Estimates, from a fitted model

compound | ML-estimated modulus of elasticity [GPa]
Mg2Sn0.45Si0.55 is 93
Ce₀.₂Eu₀.₈ is 22.1
Ni9Au is 204
Be0.95Cd0.05Se is 117
Si₆Zr₇ is 241
Ti₃Si₀.₀₈Ge₀.₉₂C₂ is 320
Bi4Pd is 37.4
CHoOZr is 268
phosphorus pentasulfide (P₂S₅) (#19) is 20.1
Hf₀.₁₄Nb₀.₈₆W₂ is 270
AuCrS₃ is 62
MnN₂W is 308
BrC₆F₁₉N₄ is 11.7
TiVRh is 215
Fe₃GaNi is 151
Fe₀.₂Ru₀.₈ is 411